# Estimates from a network trained on simulations for materials that may not exist (not simulated directly)

ML-DFT (r2SCAN) gives amorphous Al93Mg7 oxide (remark: a learned potential made the glass) an εs of 8.6.
ML-DFT (r2SCAN) gives amorphous Ti₀.₈₂Hf₀.₁₈O₂ (remark: a learned potential made the glass) an εs of 28.9.
ML-DFT (r2SCAN) gives amorphous La47Hf30Ni23 oxide (remark: a learned potential made the glass) an εs of 21.8.
ML-DFT (r2SCAN) predicts that amorphous Al72Hf23Bi5 oxide (remark: a learned potential made the glass) has an εs of 11.9.
ML-DFT (r2SCAN) gives amorphous SiYBOxNy (Si:Y:B = 53:33:14, O:N = 83:17) (remark: a learned potential made the glass) an εs of 9.3.
ML-DFT (r2SCAN) gives amorphous Bi₀.₅₉B₀.₃₃Ge₀.₀₈O₁.₅₄ (remark: a learned potential made the glass) an εs of 19.1.
ML-DFT (r2SCAN) predicts that amorphous B33K28Pd24Al15 oxide (remark: a learned potential made the glass) has an εs of 7.45.
ML-DFT (r2SCAN) gives amorphous SiPBOxNy (Si:P:B = 61:29:10, O:N = 50:50) (remark: a learned potential made the glass) an εs of 6.02.